## Be3ZnAs4SN3 in P21/c, (001) surface, from the bulk band edges
ML-r2SCAN results
valence band maximum below the vacuum level: 5.1 eV